crystal, space group, case, theory, remark, result
Mg2Ge, Fm-3m, "Li_Mg defect, under the most favorable growth conditions for the defect", ML-r2SCAN with HSE06 band edges, further charges may be stable, E_form (EF at midgap) 0.0 eV
Y3HO3ClF, P-3m1, "(01-12) slab, from the bulk band edges", ML-r2SCAN+rVV10, -, ionisation energy 5.8 eV